| formula | space group | method | remark | maximum zone-center phonon frequency (no LO-TO splitting) [1/cm] |
|---|---|---|---|---|
| tetragonal NbGa₃CuPd₂Au₃ | I4mm | ML-DFT (r2SCAN) | without LO-TO splitting | 236 |
| Sr4CaCu3O9 | Pm-3n | ML-DFT (r2SCAN) | without LO-TO splitting | 641 |
| orthorhombic Ca₂Sb₂Te₅ | Pnma | ML-DFT (r2SCAN) | without LO-TO splitting | 211 |
| Sc11Rh4 | Fm-3m | ML-DFT (r2SCAN) | without LO-TO splitting | 277 |